trigonal BaIn3Sn3Au9 [P3, No. 143] by ML-r2SCAN => ΔHf (incl. SOC) -0.28 eV/atom
hexagonal Ta2CuGa3 [P6_3/mmc, No. 194] by ML-r2SCAN => ΔHf (incl. SOC) -0.29 eV/atom
orthorhombic MnFe2Au2F16 [Pnnm, No. 58] by ML-r2SCAN => ΔHf (incl. SOC) -2.03 eV/atom
orthorhombic Fe4Pd12Au8C3 [Fddd, No. 70] by ML-r2SCAN => ΔHf (incl. SOC) -0.05 eV/atom
monoclinic HfGeC [C2/m, No. 12] by ML-r2SCAN => ΔHf (incl. SOC) -0.51 eV/atom
Ga3Al5 [Cmmm] by ML-r2SCAN => ΔHf (incl. SOC) 0.07 eV/atom
trigonal Ni15RhTi4 [P-31m, No. 162] by ML-r2SCAN => ΔHf (incl. SOC) -0.37 eV/atom
triclinic GaCo4Ni3Ir [P-1, No. 2] by ML-r2SCAN => ΔHf (incl. SOC) -0.04 eV/atom